Estimates, from a fitted model

Columns: ML-estimated heat of formation [eV per atom]; ML-estimated Debye temperature [kelvins]; ML-estimated thermal conductivity [W/m·K]; ML-estimated highest phonon frequency [cm⁻¹]
CuRbSe: -0.80 218 2.1 190
Dy<sub>2</sub>Te<sub>3</sub>O<sub>10.8</sub>S<sub>1.2</sub>: -2.09 274 1.1 1000
SnCa<sub>4</sub>H<sub>4</sub>: -0.64 399 2.3 820
AgReS<sub>4</sub>: -0.32 201 2.1 470
Te<sub>2</sub>Mo<sub>3</sub>O<sub>7</sub>F<sub>10</sub>: -2.13 242 1.2 1000
SrGe<sub>2</sub>FeS<sub>6</sub>: -0.94 269 1.2 440
Pt<sub>2</sub>Os: 0.06 337 64 190
B<sub>6</sub>Mo<sub>5</sub>: -0.54 762 59 720
HAs: 0.14 204 3.9 1700
RhSi3: -0.15 436 17 410
TbHo2GaO6: -3.52 422 3.5 680
K9TlTe5: -1.10 149 0.9 140
Ge<sub>3</sub>W<sub>5</sub>: 0.03 370 9 310
orthorhombic WIn<sub>2</sub>Zr [Pnma]: -0.21 284 20 230
RbAl(SO4)2: -2.16 406 2.6 1300
Ag<sub>3</sub>PSe<sub>3</sub>: -0.15 132 0.31 380